# ML estimates for real and hypothetical materials (not first-principles results)

a-Hf0.6La0.4O1.8 deposited on GaP; ML-r²SCAN with hybrid band edges (remark: a learned potential made the glass; this method failed a lab check); electron barrier: 1.47 eV
glassy Al–La–O–N (34.8 at.% Al, 7.1 at.% La, 48.2 at.% O and 9.9 at.% N); ML-r²SCAN with HSE06's shift (remark: a learned potential made the glass; this method failed a lab check); estimated Tauc gap: 5.06 eV